Properties predicted by machine learning for possibly hypothetical materials:

1. 1L-α-In2Se3 (tetrahedral indium down) on a tin(100) electrode: ML-r²SCAN+rVV10 Wad (unrelaxed) 0.3 J m-2